Machine-learning estimates, not calculations

{"formula": "BaPdS2(110) (Cmcm) on a SrF2(110) (Fm-3m) substrate", "xc": "ML-predicted r2SCAN+rVV10", "work per unit area to separate the interface into two free surfaces [J m⁻²]": 0.6}
{"formula": "I4/mmm Mn2Au(110) on P4/mbm Nb3Si2(100)", "xc": "ML-predicted r2SCAN+rVV10", "work per unit area to separate the interface into two free surfaces [J m⁻²]": 3}
{"formula": "Co(0001) (P63/mmc) on a Nb2B3(111) (Cmcm) substrate", "xc": "ML-predicted r2SCAN+rVV10", "work per unit area to separate the interface into two free surfaces [J m⁻²]": 3.9}
{"formula": "Fm-3m Cs2SnCl6(110) on P21/m HfSe3(10-1)", "xc": "ML-predicted r2SCAN+rVV10", "work per unit area to separate the interface into two free surfaces [J m⁻²]": 0.3}
{"formula": "BaCu4S3(011) (Cmcm) on a KYS2(10-14) (R-3m) substrate", "xc": "ML-predicted r2SCAN+rVV10", "work per unit area to separate the interface into two free surfaces [J m⁻²]": 0.8}
{"formula": "Ta(110) (Im-3m) on a TiRe(110) (Pm-3m) substrate", "xc": "ML-predicted r2SCAN+rVV10", "work per unit area to separate the interface into two free surfaces [J m⁻²]": 5.3}
{"formula": "CsBr(110) (Pm-3m) on a RbN3(112) (I4/mcm) substrate", "xc": "ML-predicted r2SCAN+rVV10", "work per unit area to separate the interface into two free surfaces [J m⁻²]": 0.4}
{"formula": "P63/mmc MoTe2(0001) on Fdd2 Ba3P4(010)", "xc": "ML-predicted r2SCAN+rVV10", "work per unit area to separate the interface into two free surfaces [J m⁻²]": 0.4}
{"formula": "Pm-3m VRh3(100) on I4/mcm CuAl2(101)", "xc": "ML-predicted r2SCAN+rVV10", "work per unit area to separate the interface into two free surfaces [J m⁻²]": 4.4}
{"formula": "Ba2PCl(10-14) (R-3m) on a RbCaF3(110) (Pm-3m) substrate", "xc": "ML-predicted r2SCAN+rVV10", "work per unit area to separate the interface into two free surfaces [J m⁻²]": 0.5}
{"formula": "Pm-3m LiTl(111) on Pnnm OsP2(010)", "xc": "ML-predicted r2SCAN+rVV10", "remark": "this method failed a lab check: work of separation", "work per unit area to separate the interface into two free surfaces [J m⁻²]": 1.8}
{"formula": "P-3m1 MgBr2(0001) on Cmcm Ca3VN3(010)", "xc": "ML-predicted r2SCAN+rVV10", "work per unit area to separate the interface into two free surfaces [J m⁻²]": 0.4}
{"formula": "P6/mmm YGa2(0001) on P63/mmc LiO(10-10)", "xc": "ML-predicted r2SCAN+rVV10", "remark": "this method failed a lab check: work of separation", "work per unit area to separate the interface into two free surfaces [J m⁻²]": 5.4}
{"formula": "NbAu2(10-10) (P6/mmm) on a TiAl3(101) (I4/mmm) substrate", "xc": "ML-predicted r2SCAN+rVV10", "work per unit area to separate the interface into two free surfaces [J m⁻²]": 4.5}
{"formula": "LaRh2(111) (Fd-3m) on a Mg(10-10) (P63/mmc) substrate", "xc": "ML-predicted r2SCAN+rVV10", "work per unit area to separate the interface into two free surfaces [J m⁻²]": 2.2}
{"formula": "TaRu(110) (P4/mmm) on a Ta2Ni(110) (I4/mcm) substrate", "xc": "ML-predicted r2SCAN+rVV10", "work per unit area to separate the interface into two free surfaces [J m⁻²]": 5.5}
{"formula": "SrPd2(100) (Fd-3m) on a GaP(110) (F-43m) substrate", "xc": "ML-predicted r2SCAN+rVV10", "remark": "this method failed a lab check: work of separation", "work per unit area to separate the interface into two free surfaces [J m⁻²]": 1.8}
{"formula": "NdSe(100) (Fm-3m) on a Cu6Sn5(110) (C2/c) substrate", "xc": "ML-predicted r2SCAN+rVV10", "work per unit area to separate the interface into two free surfaces [J m⁻²]": 1.4}
{"formula": "Mo5Si3(100) (I4/mcm) on a TaGe2(10-10) (P6222) substrate", "xc": "ML-predicted r2SCAN+rVV10", "work per unit area to separate the interface into two free surfaces [J m⁻²]": 4}
{"formula": "P4/mmm FePt(101) on I-42m V3S(110)", "xc": "ML-predicted r2SCAN+rVV10", "work per unit area to separate the interface into two free surfaces [J m⁻²]": 3.7}
{"formula": "R-3m Y2C(0001) on Cmce CoGe2(111)", "xc": "ML-predicted r2SCAN+rVV10", "work per unit area to separate the interface into two free surfaces [J m⁻²]": 2.8}
{"formula": "Pt2Te3(0001) (R-3m) on a CuAl2(101) (I4/mcm) substrate", "xc": "ML-predicted r2SCAN+rVV10", "work per unit area to separate the interface into two free surfaces [J m⁻²]": 0.8}
{"formula": "I4/mmm Sr2TiO4(001) on C2/m PaOBr3(10-1)", "xc": "ML-predicted r2SCAN+rVV10", "work per unit area to separate the interface into two free surfaces [J m⁻²]": 0.3}
{"formula": "RuAl(110) deposited on LiGaO2(100)", "xc": "ML-predicted r2SCAN+rVV10", "remark": "this method failed a lab check: a work of adhesion's change between two substrates", "reversible work per unit area to separate the interface into two free surfaces [J m⁻²]": 1.9}